Estimates, from a fitted model

For each compound: ML-estimated band gap [electronvolts]; ML-estimated Debye temperature Θ_D [kelvin]; ML-estimated formation enthalpy [eV atom⁻¹]; ML-estimated incompressibility [GPa]
Sn$_{3}$Mo$_{0.05}$WN$_{5.95}$: 1.84 420 -0.05 170
Rb$_{2}$CuI$_{2}$Cl$_{2}$: 1.54 128 -1.38 16
Ga$_{5}$AgPbO$_{9}$: 3.26 334 -1.86 110
Zn0.4SnHg0.6Te4Cu2: 0.49 193 -0.23 49
C$_{0.98}$O$_{0.02}$: 3.77 1571 -0.03 270
BaAs$_{3}$: 0.81 211 -0.71 35
Cu$_{2}$SbAgO$_{4}$: 1.12 284 -0.92 100
Ga1.9Al0.1S3: 3.10 314 -1.05 48